According to ML-r²SCAN, amorphous Ta58Cu27Ir7Pt8 (remark: a learned potential made the glass) has a density of 15.5 g/cm³. According to ML-r²SCAN, tetragonal Sr4CaMn3Al4Ga5 (space group P4/mmm, tetragonal) has a plasma frequency of 2.5 eV. At the ML-r²SCAN+U level, LaLuV2O6 (space group P21) (at 300 K) shows an isotopically pure lattice thermal conductivity of 4 W/(m K). According to ML-r²SCAN+U, FeCo2F9 (space group C2) (remark: without LO-TO splitting) has a highest zone-center phonon frequency of 646 cm-1. At the ML-r²SCAN level, triclinic CsAg3F6 (space group P1, triclinic) shows a mean electron effective mass of 4 m_e. According to ML-r²SCAN, hexagonal Zr2In3Te2S4(0001) (space group P6mm, hexagonal) has a surface energy of 0.1 J/m2. At the ML-r²SCAN level, NaAgGeF6 (space group P-31c) (remark: without LO-TO splitting) shows a highest zone-center phonon frequency of 594 cm-1. At the ML-r²SCAN+U level, monoclinic Mg3MnO2(AlO3)2 (space group C2/m, monoclinic) shows a shear modulus of 97 GPa. According to ML-r²SCAN, a neutral Ag vacancy in Ag4CdSi2S7 (space group Cc) (Ag-rich) has a formation energy of 0.7 eV. At the ML-r²SCAN+rVV10 level, P3121 BeF2(10-10) on Fm-3m ErAs(100) (remark: this method failed a lab check) shows a work of separation of 1.0 J/m². At the ML-r²SCAN+U level, triclinic K2Ni3Ge5O14 (space group P-1, triclinic) shows a bulk modulus of 78 GPa. According to ML-r²SCAN with HSE06 band edges, CoGa3 on Ge(110) (remark: this method failed a lab check) has an electron barrier of 0.6 eV. At the ML-r²SCAN level, Ta solute in Ti at 750 K shows a free energy of segregation to grain boundaries of -0.2 eV. According to ML-r²SCAN with HSE06 band edges, interstitial H in BaCO3 (space group Pmmn) (in the growth that favours it most) (remark: further charges may be stable) has a formation energy with Fermi level in mid gap of 1.9 eV. At the ML-HSE06+D3 level, trigonal manganese(II) chloride (MnCl2) (space group P-3m1, trigonal) shows a predicted band gap of 4.9 eV. At the ML-r²SCAN level, Fe2PdSn (space group I4/mmm) shows a bulk modulus of 147 GPa.